rhombohedral MoNi4(01-15) surface (R-3m) | ML-r2SCAN+rVV10 | surface energy 2.73 J/m2
BeInAl2ZrN5 (Cc), (132) surface | ML-DFT-r2SCAN | surface energy 1.74 J/m2
RuVO5 (P4/nmm), (112) surface | ML-r2SCAN+rVV10 | surface energy 0.64 J/m2
trigonal Ru2IrO6(0001) surface (P321) | ML-DFT-r2SCAN | surface energy 1.62 J/m2